# Predictions of a model fitted to DFT for known or invented materials (not first-principles results)

| crystal | space group | method | estimated E_g [eV] |
|---|---|---|---|
| C15H18ClNO4S | P21 | ML-DFT-HSE06 | 4.94 |
| Ga₂SSe₃Si₂ | P6₃mc, #186 | ML-DD-r2SCANH with spin-orbit coupling | 2.02 |
| O₉Ra₃W₂ | R3̄m, #166 | ML-G0W0 with spin-orbit coupling | 5.14 |
| Cl₄CuRe | P6₃mc, #186 | ML-DFT-HSE06 | 1.87 |
| H₁₅KMnP₄Si₆ | P2₁, #4 | ML-DFT-HSE06 | 3.36 |
| EuMoNbS₁₀Ta₃ | R3̄c, #167 | ML-DFT-HSE06 | 0.00 |
| alpha-Mo₂O₈Zr | - | ML-DFT-HSE06 | 4.59 |
| CsO₂PS | P1̄, #2 | ML-DFT-HSE06 | 5.58 |
| Ba8AsP3Br4 | R-3m | ML-DFT-HSE06 | 1.75 |
| NaSeP | P63mc | ML-DFT-HSE06 | 1.84 |
| CaOSb₂Sc₂ | P4/mmm, #123 | ML-DFT-HSE06 | 0.00 |
| AsBBe₂SSe | P3m1, #156 | ML-DFT-HSE06 | 2.38 |